Reminder to self: ML-estimated C11 of F2 = 6.2 GPa.
Reminder to self: ML-estimated bulk modulus of In4Mn2O19Si3Sr3 = 110 GPa.
Reminder to self: ML-estimated electron affinity of HfH6CI3N = 3.54 electron volts.
Reminder to self: ML-estimated optical refractive index of Co2Cu(AsO4)2 = 1.9.
Reminder to self: ML-estimated Debye temperature of HfPd2Si = 219 kelvin.
Reminder to self: ML-estimated Debye temperature of LaMgAl4Si2 = 383 kelvin.
Reminder to self: ML-estimated coefficient of linear thermal expansion of Ti6Ge0.5Si1.5B = 11 10⁻⁶/K.
Reminder to self: ML-estimated highest phonon frequency of RbTa1.8Nb0.001O2.199 = 519 cm⁻¹.
Reminder to self: ML-estimated energy gap of EuS3Sn = 1.41 electronvolts.
Reminder to self: ML-estimated dielectric constant ε_∞ of Cs2PbS3 = 3.28.
Reminder to self: ML-estimated enthalpy of formation from the elements of Cr1.1858Ga0.0242Te2 = -0.42 eV per atom.
Reminder to self: ML-estimated photoemission threshold of In0.08Ga0.92Sb = 4.83 eV.